None of the values below was calculated or measured; each is a machine-learned estimate of what the named method would yield. Some random noise has been added.

For the segregation energy (energy change on moving the dopant from inside the semiconductor to its most stable interface site) of the Rh2Si/Si(111) heterointerface hosting a single fluorine interstitial (remark: an idealized interface), estimated r²SCAN yields -1.07 eV.
With estimated r²SCAN, the interfacial segregation energy for a single aluminum interstitial at the IrSn/Si(001) interface (remark: an idealized interface) is about -2.8 eV.
For the segregation energy (minimum dopant energy over interface sites minus its energy within the semiconductor) of one phosphorus atom in place of a host Si atom located at the Si(001)/NiGa boundary (remark: an idealized interface), estimated r²SCAN yields about -0.8 eV.
For the lithium interstitial at the junction of a-Al0.9Mg0.1O1.45 and SiGe(001) (remark: an idealized interface; a learned potential made the glass), the segregation energy (dopant energy at the best interface site minus that inside the semiconductor) at the estimated r²SCAN level of theory is about -2.5 eV.
When the Sn/SiGe(110) heterointerface hosting beryllium at a site normally held by Si (remark: an idealized interface) is treated with estimated r²SCAN, the interface segregation energy (referenced to the dopant inside the semiconductor, negative if the best interface site attracts it) is -0.1 eV.
